Estimates for ideal, clean interfaces

[surrogate r2SCAN+rVV10] I41/a SrZnF4 (001) with a Cmcm ZrGe2 (010) overlayer (remark: this method failed a lab check: work of separation): ideal work of separation (W_sep) = 1.18 J/m2
[surrogate r2SCAN+rVV10] Fm-3m LaSe (100) with a Fm-3m Cu (110) overlayer: ideal work of separation (W_sep) = 1.65 J/m2
[surrogate r2SCAN+rVV10] Pm-3m YPt3 (111) with an Imma BaAg2 (011) overlayer: ideal work of separation (W_sep) = 1.93 J/m2
[surrogate r2SCAN+rVV10] Pm-3m YMg (110) with a P-6m2 MoP (10-10) overlayer: ideal work of separation (W_sep) = 3.42 J/m2
[surrogate r2SCAN+rVV10] P4/mmm MnIr (110) with a P4/mmm FeNi (101) overlayer: ideal work of separation (W_sep) = 4.36 J/m2
[surrogate r2SCAN+rVV10] P6/mmm AlB2(10-12) on P4/mbm V3B2(100): ideal work of separation (W_sep) = 5.09 J/m2
[surrogate r2SCAN+rVV10] Pnnm CaCl2 (100) with a Pnma FeB (110) overlayer (remark: this method failed a lab check: work of separation): ideal work of separation (W_sep) = 0.54 J/m2
[surrogate r2SCAN+rVV10] B-terminated aluminium diboride-structured YB2 (0001) covered by Pt (111) (remark: this method has passed no lab check, and failed one on pairs that react): separation work = 5 J/m2
[surrogate r2SCAN+rVV10] F-43m CdS (110) with a Pbam Ca2SnO4 (010) overlayer: ideal work of separation (W_sep) = 1.39 J/m2
[surrogate r2SCAN+rVV10] P63/mmc Ti (0001) with a Pm-3m LaPd3 (100) overlayer: ideal work of separation (W_sep) = 4.6 J/m2
[surrogate r2SCAN+rVV10] I41md NbAs (103) with a C2/m Ni3Sn4 (100) overlayer: ideal work of separation (W_sep) = 2.19 J/m2
[surrogate r2SCAN+rVV10] Fm-3m Au(111) on P63/mcm Ti5Si3(0001): ideal work of separation (W_sep) = 3.34 J/m2
[surrogate r2SCAN+rVV10] P63/mmc K3Sb (10-10) with an Im-3m Na (111) overlayer (remark: this method failed a lab check: work of separation): ideal work of separation (W_sep) = 0.39 J/m2
[surrogate r2SCAN+rVV10] Pmc21 AlGaN2 (100) [wurtzite (11-20)] with a Pm-3m FeCo (110) overlayer (remark: this method failed a lab check: work of separation): ideal work of separation (W_sep) = 2.19 J/m2
[surrogate r2SCAN+rVV10] Fd-3m Gd2Ti2O7 (100) with a Pnma Sr3SiO (010) overlayer: ideal work of separation (W_sep) = 1.97 J/m2
[surrogate r2SCAN+rVV10] P21/c La2Si2O7 (001) with a P41212 MgAs4 (101) overlayer: ideal work of separation (W_sep) = 0.97 J/m2
[surrogate r2SCAN+rVV10] Pnma Sn2S3 (001) with an I4/mcm Mo5Si3 (110) overlayer (remark: this method failed a lab check: work of separation): ideal work of separation (W_sep) = 2.15 J/m2
[surrogate r2SCAN+rVV10] P6/mmm YSi2 (11-20) with a Cmcm FeAl6 (111) overlayer: ideal work of separation (W_sep) = 1.67 J/m2
[surrogate r2SCAN+rVV10] F-43m TiPtSn (110) with a Pnma PtSi (100) overlayer (remark: this method failed a lab check: work of separation): ideal work of separation (W_sep) = 2.98 J/m2
[surrogate r2SCAN+rVV10] R-3 BaSnF6 (10-10) with a Fm-3m Pt (100) overlayer (remark: this method failed a lab check: work of separation): ideal work of separation (W_sep) = 0.36 J/m2
[surrogate r2SCAN+rVV10] Cmcm ZrSi (111) with a Fm-3m ZrC (100) overlayer: ideal work of separation (W_sep) = 2.33 J/m2
[surrogate r2SCAN+rVV10] I4/mmm TiH2 (101) with a Pm-3m NbRh3 (111) overlayer: ideal work of separation (W_sep) = 3.43 J/m2
[surrogate r2SCAN+rVV10] P42/mnm MgH2 (100) with a Pm-3m LuMg (110) overlayer (remark: this method failed a lab check: work of separation): ideal work of separation (W_sep) = 1.71 J/m2
[surrogate r2SCAN+rVV10] Fm-3m RbI (100) with a Pm-3m LaPd3 (100) overlayer (remark: this method failed a lab check: work of separation): ideal work of separation (W_sep) = 0.63 J/m2
[surrogate r2SCAN+rVV10] P-3m1 MgBr2 (0001) with an I41/a CaMoO4 (101) overlayer: ideal work of separation (W_sep) = 0.26 J/m2
[surrogate r2SCAN+rVV10] Pa-3 PdAs2(110) on F-43m GaSb(110) (remark: this method failed a lab check: work of separation): ideal work of separation (W_sep) = 1.27 J/m2
[surrogate r2SCAN+rVV10] Cmcm CrB(111) on Pm-3m YAg(111): ideal work of separation (W_sep) = 2.72 J/m2
[surrogate r2SCAN+rVV10] Immm Rb2PtS2 (011) with a Cmce Ga (111) overlayer (remark: this method failed a lab check: work of separation): ideal work of separation (W_sep) = 0.59 J/m2
[surrogate r2SCAN+rVV10] Fm-3m TiC (100) with a Pm-3m TaIr3 (100) overlayer: ideal work of separation (W_sep) = 4.09 J/m2
[surrogate r2SCAN+rVV10] Fd-3m Bi2Ir2O7(100) on P-43m Cu3VS4(100) (remark: this method failed a lab check: work of separation): ideal work of separation (W_sep) = 1.09 J/m2
[surrogate r2SCAN+rVV10] Pnma Ir2Si(001) on P42/n Nb3Si(100): ideal work of separation (W_sep) = 4.49 J/m2
[surrogate r2SCAN+rVV10] Fm-3m Au (100) with a P-3m1 HfTe2 (0001) overlayer: ideal work of separation (W_sep) = 0.84 J/m2